Estimated by a model fitted to DFT

4H-SiC, H_i-Mn_i pair; ML-predicted HSE06 (remark: shallow levels aren't counted); transition level below conduction band (0/-1) 0.14 eV
corundum (Al2O3), Li on the Al sublattice and one Hf atom in place of a host Al atom on neighbouring sites; ML-estimated HSE06 (remark: shallow levels aren't counted); 0/-1 level relative to the VBM 1.08 eV